Estimates, from a fitted model

For each compound: ML-estimated energy of formation [eV/atom]; ML-estimated highest phonon frequency ω_max [cm⁻¹]
BIr₆Se₁₀Sn₉ | -0.48 390
PH4BrS4 | -0.24 2451
ErO₃Sc (Pnma) | -3.94 663
ErS₂ | -1.93 383
AgSn₇ | -0.02 136
Bi₃InLi₂Se₇ | -0.60 251
Mn₀.₀₅Fe₀.₉₅S₁.₃₃ | -0.58 400
La₄Lu₆O₁₉Re₂ | -3.42 741
Br₃O₃PTi | -1.96 1130
Mg2V3F19 | -2.99 813
Sn0.37Ge0.63O2 | -1.96 872
As₄Te₅ | -0.06 193
Y₀.₇Tm₀.₃B₅.₇ | -0.45 1295
K6Sn3P2Cl24 | -1.46 429
CCe | -0.47 655
BrCuHO (P2₁/c) | -0.78 2489